Mg2InRh9 (space group P-1) | ML-r²SCAN+rVV10 | estimated E_g 0.00 eV
Ga8Ge2O15 (space group C2/m) | ML-DFT-r2SCAN | estimated E_g 0.72 eV